These calculated values have been blurred a little, so none is exact.

If approximate HSE06 hybrid DFT is used for Be in place of Al or Ga at the interface of Al0.25Ga0.75As on GaAs(001) (1.56×10¹⁴ per cm²), the resulting interfacial segregation energy relative to bulk Al$_{0.25}$Ga$_{0.75}$As is -0.03 eV.
According to approximate HSE06 hybrid DFT, the segregation energy relative to bulk germanium for carbon substituted for germanium or silicon at the interface of Ge grown on Si(110) (1.59·10¹⁴ at./cm²) equals about -0.30 eV.
Approximate r2SCAN meta-GGA puts the segregation energy relative to bulk silicon for Br in an interfacial interstitial site of the Si$_{0.5}$Ge$_{0.5}$/Si(110) heterostructure (1.19·10¹⁴ at./cm²) (remark: another sort of site lies lower; the alloy is an ordered stand-in) at -0.16 eV.
The approximate HSE06 hybrid DFT result for the interfacial segregation energy relative to bulk In$_{0.5}$Ga$_{0.5}$P of substitutional Bi on the P site at the In$_{0.5}$Al$_{0.5}$P/In$_{0.5}$Ga$_{0.5}$P(001) interface (1.55·10¹⁴ at./cm²) is about -0.01 eV.
Applied to a substitutional Be impurity (Ge or Si site) at the Si$_{0.75}$Ge$_{0.25}$-on-Si(110) interface (1.19·10¹⁴ at./cm²) (remark: the alloy is an ordered stand-in), approximate HSE06 hybrid DFT gives the segregation energy relative to bulk silicon as about -0.4 eV.
The value we adopt for the approximate r2SCAN meta-GGA interfacial segregation energy relative to bulk In$_{0.25}$Ga$_{0.75}$N of Sc substituting for Ga or In at the In$_{0.25}$Ga$_{0.75}$N/GaN(0001) interface (0.95·10¹⁴ at./cm²) (remark: a nearly equal site gives another shift) is about -0.07 eV.
Applied to Cd in place of Al or Ga at the interface of AlN on GaN(0001) (2.85×10¹⁴ per cm²), approximate HSE06 hybrid DFT gives the interfacial segregation energy relative to bulk GaN as -0.06 eV.
Within approximate r2SCAN meta-GGA, the segregation energy relative to bulk germanium for selenium substituted for germanium or silicon at the interface of Ge grown on Si(001) (0.84·10¹⁴ at./cm²) comes to about -0.09 eV.
Turning to Be substituting for Ge or Si at the Si/Si$_{0.75}$Ge$_{0.25}$(001) interface (1.66·10¹⁴ at./cm²) (remark: the alloy is an ordered stand-in), the approximate HSE06 hybrid DFT interfacial segregation energy relative to bulk Si$_{0.75}$Ge$_{0.25}$ amounts to about 0.0 eV.
With approximate r2SCAN meta-GGA, the segregation energy relative to bulk germanium for tellurium replacing germanium or silicon at the interface between the Ge layer and the Si$_{0.25}$Ge$_{0.75}$(001) substrate (0.79·10¹⁴ at./cm²) (remark: the alloy is an ordered stand-in) is about 0.0 eV.
The segregation energy relative to bulk germanium obtained with approximate r2SCAN meta-GGA for interstitial Li at the Ge/Si(111) interface (1.95·10¹⁴ at./cm²) is about -0.1 eV.
The segregation energy relative to bulk silicon for Na in an interfacial interstitial site of the Si$_{0.5}$Ge$_{0.5}$/Si(110) heterostructure (0.6·10¹⁴ at./cm²) (remark: the alloy is an ordered stand-in), according to approximate r2SCAN meta-GGA, is -0.3 eV.
Approximate r2SCAN meta-GGA predicts the interfacial segregation energy relative to bulk InP for C substituting for As or P at the In$_{0.5}$Al$_{0.5}$As/InP(001) interface (0.72·10¹⁴ at./cm²) to be about -0.32 eV.
Property: segregation energy relative to bulk silicon; system: Ga in place of Ge or Si at the interface of Si0.75Ge0.25 on Si(001) (1.69×10¹⁴ per cm²) (remark: the alloy is an ordered stand-in); approximate HSE06 hybrid DFT value: about -0.1 eV.
